| formula | space group | method | remark | result |
|---|---|---|---|---|
| Sc14Te9VZr6 | P-6m2, No. 187 | ML-r²SCAN | - | r2SCAN plasma frequency 1.7 eV |
| non-crystalline Si–Te–Se (33 at.% Si, 33 at.% Te and 34 at.% Se) | - | ML-r2SCAN+rVV10 | a learned potential made the glass | formation energy E_f -0.2 eV atom⁻¹ |